A fitted model's guesses

Calculations on non-crystalline Al10Ge23Te34Se33 with ML-r2SCAN+rVV10 (remark: a learned potential made the glass) yield a Young's modulus E of 22.2 GPa. With ML-r2SCAN+rVV10, we obtain for non-crystalline Ge5Si16Se79 (remark: a learned potential made the glass) a Young's modulus E of 11.7 GPa. Calculations on non-crystalline 85Al2O3·15Li2O with ML-r2SCAN+rVV10 (remark: a learned potential made the glass) yield a Young's modulus E of 143 GPa. With ML-r2SCAN+rVV10, we obtain for non-crystalline Al36Ge33Se31 (remark: a learned potential made the glass) a Young's modulus E of 69 GPa.